Estimates, from a fitted model

# ML-estimated band gap [eV]
BAuS2, 2.8
TlTiAsO5, 2.9
Fe0.17Zr0.2Sn0.8Se2, 0.78
Sr2Zn0.7Co0.3Ag2S2O2, 1.9
V2Se2PdS4, 0.65
AsClO2F6, 4.7
Ga0.1In0.9P, 1.5
K3Ge7Al3O20, 5.5
Na4Ge8Sb3I9O12, 2.5
Ba3SnS5, 2.6
Ti2Ag2SbS7, 1.0
Bi8I2O11, 2.6
Li4Sr2Zn(SiN3)2, 3.7
Mn2HfF2(SeO3)2 (Cmce, #64), 3.5
Mg2Nb2V3O9, 0.8
K0.9Na0.1B5PbO9, 3.2
Ga1.96In0.04O3, 4.9
YbSb2S2.8Se1.2, 1.0
CsGdTe2, 2.3
SnGa2Ag2S6, 2.3
Li2Si2P3O12, 8.6
K2Ag0.04Cu0.96SnSe4, 1.5
ZnCu2Sn0.24Ge0.76S4, 2.0
CdSnSb2, 0.09
BaAg2SnTe4, 0.9
BaCu2Sn0.4Ge0.6S4, 2.3
Cs2Gd6Ge3SeI12, 1.9
TiO1.8Te0.2, 1.1
Li3BiO4, 2.9
HoHO2 (R-3m), 5.7
Rb2Ba0.96Eu0.04F6 (Fm-3m, #225), 2.6
ZnSe0.02S0.98, 3.6